Estimated by a model fitted to DFT

{"formula": "monoclinic Ga2O3", "case": "Se_O-Ga_i associate", "xc": "estimated hybrid DFT (HSE06)", "pairing energy (energy released on pairing) for Fermi level at the host's own trapped hole's level [eV]": -1.95}
{"formula": "CuAu-I ordered InGaAs2", "case": "Li_In-Nb_In associate, long-range-ordered alloy", "xc": "ML-hybrid DFT (HSE06)", "pairing energy (energy released on pairing) for Fermi energy at the valence band edge [eV]": 0.88}
{"formula": "hafnon (HfSiO4)", "case": "N_O-Re_Hf associate", "xc": "ML-hybrid DFT (HSE06)", "pairing energy (energy released on pairing) for (N_O-Re_Hf)′′′ from N_O′ + Re_Hf′′ [eV]": -0.29}
{"formula": "m-HfO2", "case": "As_O-Y_Hf associate", "xc": "ML-estimated hybrid DFT (HSE06)", "remark": "shallow levels aren't counted", "(+4/+6) charge transition level above the VBM [eV]": 1.09}